Surrogate-model predictions

{"compound": "CuInSe2(101)/Ba2ZnBi2(011) junction", "method": "ML-r2SCAN+rVV10", "work of separation W_sep [J/m^2]": 1}
{"compound": "AgMg(110) on a LaGaO3(100) substrate", "method": "ML-r2SCAN+rVV10", "remark": "this method failed a lab check: a work of adhesion's change between two substrates", "work of separation W_sep [J/m^2]": 1.4}
{"compound": "P-6m2 WC(10-10) on P4/mmm TiAl(110)", "method": "ML-r2SCAN+rVV10", "work of separation W_sep [J/m^2]": 5.1}
{"compound": "Hf2Si(101)/Ir(100) junction", "method": "ML-r2SCAN+rVV10", "work of separation W_sep [J/m^2]": 5.4}
{"compound": "Ta(110)/HgIn(10-14) junction", "method": "ML-r2SCAN+rVV10", "work of separation W_sep [J/m^2]": 2.6}
{"compound": "BaPd(010)/RbHgF3(110) junction", "method": "ML-r2SCAN+rVV10", "remark": "this method failed a lab check: work of separation", "work of separation W_sep [J/m^2]": 2.9}
{"compound": "NiAl(110) on SiC(110) (zinc blende structure)", "method": "ML-r2SCAN+rVV10", "remark": "this method failed its lab check", "work of separation W_sep [J/m^2]": 2.8}
{"compound": "Cmcm BaPd(010) on I4/mmm In(110)", "method": "ML-r2SCAN+rVV10", "work of separation W_sep [J/m^2]": 1.3}
{"compound": "PtTe(0001)/CoB(001) junction", "method": "ML-r2SCAN+rVV10", "work of separation W_sep [J/m^2]": 1.6}
{"compound": "Tc(10-11)/CdP2(100) junction", "method": "ML-r2SCAN+rVV10", "remark": "this method failed a lab check: work of separation", "work of separation W_sep [J/m^2]": 3}
{"compound": "I4/mmm WSi2(110) on P63/mmc V2AlC(0001)", "method": "ML-r2SCAN+rVV10", "work of separation W_sep [J/m^2]": 5.3}
{"compound": "ScGe2(021)/AgBr(110) junction", "method": "ML-r2SCAN+rVV10", "remark": "this method failed a lab check: work of separation", "work of separation W_sep [J/m^2]": 1}
{"compound": "R-3m HgIn(10-14) on Fm-3m TaC(100)", "method": "ML-r2SCAN+rVV10", "work of separation W_sep [J/m^2]": 1.2}
{"compound": "Na(110) on a HfSi2(111) substrate", "method": "ML-r2SCAN+rVV10", "remark": "this method has passed no lab check, and failed one on pairs that react", "work of separation W_sep [J/m^2]": 1.2}
{"compound": "P6/mmm VB2(10-12) on I4/mcm Hf2Ge(211)", "method": "ML-r2SCAN+rVV10", "work of separation W_sep [J/m^2]": 4.2}
{"compound": "ZrTe2(0001)/MgAl2C2(0001) junction", "method": "ML-r2SCAN+rVV10", "remark": "this method failed a lab check: work of separation", "work of separation W_sep [J/m^2]": 0.6}